Surrogate-model predictions

ML-predicted hybrid DFT (HSE06) run on monoclinic ZrO2 [P21/c, no. 14], Hf_Zr-W_Zr complex (remark: shallow levels aren't counted) finished: E_CBM - E(0/-1) = 0.38 eV
ML-estimated hybrid DFT (HSE06) run on SiC [P63mc, no. 186], Ba–vacancy pair moving on the C sublattice, 4H, q=-4 finished: migration barrier = 4.34 eV
ML-predicted hybrid DFT (HSE06) run on monoclinic HfO2 [P21/c], Ni on Hf's site next to Y on Hf's site (remark: shallow levels aren't counted) finished: E_CBM - E(-1/-2) = 3.84 eV
ML-predicted hybrid DFT (HSE06) run on α-Al2O3, Mn_i-O_i complex (remark: shallow levels aren't counted) finished: E(+2/+1) - E_VBM = 2.78 eV